Estimates, from a fitted model

# ML-estimated band gap [eV]; ML-estimated highest phonon frequency [cm⁻¹]
Cs3PdCl5 | 2.2 310
KBaAuS3 | 2.1 390
Zn0.1Mg0.9P2H8O10 | 7.1 3300
Sr2.4Ba0.6V2O8 | 3.7 910
Na0.9K0.1O2 | 1.9 1100
Lu3Gd0.6Bi0.4S6 (P21/m, #11) | 1.9 340
CrBr1.8I1.2 | 1.3 280
Sr0.9Cd0.1O | 4.8 390
FeCeCsSe3 | 1.3 260
Cd0.97Zn0.03Te | 1.5 160
K3BCl6 | 6.1 700
Ho0.75Gd0.25NiSb | 0.15 200
Ga2SnBa3Se8 | 2.0 290
Ba3.7Sr0.3Ge3O10 | 4.9 840
HfPbSe3 | 0.9 210
CdCu2GeSe2.2S1.8 (Pmn21) | 1.7 360
CuY3GeTe7 | 0.9 230
ZnCr0.06Sc1.94S4 | 2.0 380
NbCa6S8 | 1.7 350
FeCu2Si0.13Pb0.87S4 (I-4, #82) | 1.0 390
Na3Ir2AgO12 (P21/c) | 0.9 870
Na0.1Ag0.9F | 3.0 370
Sr2Mg0.36Cu0.64TeO6 | 2.9 770
IrSb0.09As2.91 | 0.60 300